Estimated by a model fitted to DFT

Formula  Theory  Remark  Result
cubic C (110) grown on tetragonal Ba₃SiO₅ (112)  ML-predicted r²SCAN+rVV10  -  interface separation energy 0.53 J/m²
tetragonal HfH₂ (101) grown on antifluorite Na₂Te (111)  ML-predicted r²SCAN+rVV10  this method failed a lab check: work of separation  interface separation energy 0.44 J/m²
α-GaGeTe (0001) grown on trigonal La₂O₃ (01-11)  ML-predicted r²SCAN+rVV10  -  interface separation energy 0.38 J/m²
P42/mnm SnO2(100) on Fm-3m Li3Sb(111)  ML-predicted r²SCAN+rVV10  -  interface separation energy 1.36 J/m²
trirutile MgSb₂O₆ (001) grown on hexagonal MgTe (10-10)  ML-predicted r²SCAN+rVV10  -  interface separation energy 1.57 J/m²
4H-CdBr₂ (0001) [4H polytype] grown on cubic RbBr (100)  ML-predicted r²SCAN+rVV10  -  interface separation energy 0.19 J/m²
cubic CaF₂ (111) grown on hexagonal TlInS₂ (0001)  ML-predicted r²SCAN+rVV10  -  interface separation energy 0.23 J/m²
antifluorite Rh₂P (111) grown on hexagonal NiSb (10-10)  ML-predicted r²SCAN+rVV10  -  interface separation energy 1.76 J/m²
Fm-3m PaAs(100) on P-3m1 Ni2In3(01-11)  ML-predicted r²SCAN+rVV10  -  interface separation energy 1.59 J/m²
tetragonal Hf₂Ge (211) grown on tetragonal Mn₂Au (001)  ML-predicted r²SCAN+rVV10  -  interface separation energy 3.18 J/m²
La (111) on top of B-terminated aluminium diboride-type YB₂ (0001)  ML-predicted r²SCAN+rVV10  this method has passed no lab check, and failed one on pairs that react  work of interfacial separation per unit area 4.71 J/m²
α-Pt₂Si (112) grown on layered LiNbO₂ (0001)  ML-predicted r²SCAN+rVV10  this method failed a lab check: work of separation  interface separation energy 1.16 J/m²
hcp Lu (10-10) grown on hexagonal Dy (10-11)  ML-predicted r²SCAN+rVV10  -  interface separation energy 2.27 J/m²
tetragonal Hf₂Ge (112) grown on hexagonal TiB₂ (0001)  ML-predicted r²SCAN+rVV10  -  interface separation energy 5.08 J/m²
β-Ta₂N (0001) grown on kagome CoSn (20-21)  ML-predicted r²SCAN+rVV10  -  interface separation energy 4.21 J/m²
Ni(001) on CaTiO3(001) (orthorhombic perovskite structure)  ML-predicted r²SCAN+rVV10  this method failed a lab check: a work of adhesion's change between two substrates  work of interfacial separation per unit area 1.6 J/m²
Pm-3n Nb3Au(111) on P63/mmc MoTe2(0001)  ML-predicted r²SCAN+rVV10  this method failed a lab check: work of separation  interface separation energy 1.41 J/m²
Fd-3m YPt2(100) on I41/amd TiO2(112)  ML-predicted r²SCAN+rVV10  this method failed a lab check: work of separation  interface separation energy 2.24 J/m²
Fm-3m Ag(100) on F-43m TmNiSb(100)  ML-predicted r²SCAN+rVV10  this method failed a lab check: work of separation  interface separation energy 1.97 J/m²
bcc Na (110) grown on cubic GaSb (110)  ML-predicted r²SCAN+rVV10  this method failed a lab check: work of separation  interface separation energy 0.99 J/m²
La (001) on top of Co2Si-type Ni₂Si (100)  ML-predicted r²SCAN+rVV10  this method has passed no lab check, and failed one on pairs that react  work of interfacial separation per unit area 3.2 J/m²
tetragonal MoSi₂ (110) grown on tetragonal TaAs (101)  ML-predicted r²SCAN+rVV10  -  interface separation energy 2.89 J/m²
P-3m1 PdTe2(0001) on Fm-3m DyH2(111)  ML-predicted r²SCAN+rVV10  -  interface separation energy 1.47 J/m²
oP₁₀-CrB₄ (100) grown on cubic SrPd₂ (100)  ML-predicted r²SCAN+rVV10  -  interface separation energy 3.37 J/m²
orthorhombic Nb₂C (201) grown on orthorhombic MoP₂ (010)  ML-predicted r²SCAN+rVV10  -  interface separation energy 3.71 J/m²
hexagonal LaSeF (0001) grown on orthorhombic GeAsSe (001)  ML-predicted r²SCAN+rVV10  -  interface separation energy 0.27 J/m²
C40 TaGe₂ (0001) grown on hexagonal TaB₂ (10-11)  ML-predicted r²SCAN+rVV10  -  interface separation energy 3.06 J/m²
Re (0001) on top of FeB-type ZrSi (210)  ML-predicted r²SCAN+rVV10  this method has passed no lab check, and failed one on pairs that react  work of interfacial separation per unit area 3.63 J/m²
I4/m Ta4N5(001) on P213 CoSi(100)  ML-predicted r²SCAN+rVV10  -  interface separation energy 2.32 J/m²
cubic V₃Sb (100) grown on cubic Ca₃SnO (100)  ML-predicted r²SCAN+rVV10  this method failed a lab check: work of separation  interface separation energy 1.6 J/m²
rutile RuO₂ (100) grown on cubic BaS (100)  ML-predicted r²SCAN+rVV10  this method failed a lab check: work of separation  interface separation energy 0.94 J/m²
tetragonal MnIr (110) grown on L21 Co₂FeAl (111)  ML-predicted r²SCAN+rVV10  -  interface separation energy 4.59 J/m²